Surrogate-model predictions

* cubic Rb<sub>2</sub>TeCl<sub>6</sub>(111) on a cubic PbS(111) substrate: ML-predicted r2SCAN+rVV10 interface separation energy 0.19 J m-2
* Fm-3m ScS(100) on Pm-3m HfIr3(110): ML-predicted r2SCAN+rVV10 interface separation energy 3.07 J m-2
* orthorhombic NiGe(001) on a tetragonal NaMgAs(101) substrate: ML-predicted r2SCAN+rVV10 (remark: this method failed a lab check: work of separation) interface separation energy 0.99 J m-2
* Cd(0001) coating on TiAl-terminated Ti<sub>3</sub>AlN(001): ML-predicted r2SCAN+rVV10 (remark: this method has passed no lab check, and failed one on pairs that react) work of interfacial separation per unit area 1.72 J m-2
* delafossite PtCoO<sub>2</sub>(01-12) on an orthorhombic IrGe(001) substrate: ML-predicted r2SCAN+rVV10 interface separation energy 1.86 J m-2
* Cmcm ScSi(010) on Pnma Ni2Ge(100): ML-predicted r2SCAN+rVV10 interface separation energy 3.56 J m-2
* cubic ZrN(100) on an orthorhombic CrB(010) substrate: ML-predicted r2SCAN+rVV10 interface separation energy 2.93 J m-2
* cubic Ti<sub>2</sub>C(110) on a rock-salt MgO(100) substrate: ML-predicted r2SCAN+rVV10 (remark: this method failed a lab check: work of separation) interface separation energy 1.46 J m-2